Estimated by a model fitted to DFT

When Mn migration by the interstitial mechanism in GaN (P63mc) (wurtzite, charge 0) is calculated with ML-predicted r2SCAN meta-GGA, the migration barrier is 0.93 eV.
When N migration by the vacancy mechanism in Au (Fm-3m) (fcc, on Au's site, paired with a vacancy of Au) is calculated with ML-estimated r2SCAN meta-GGA, the migration barrier is 0.58 eV.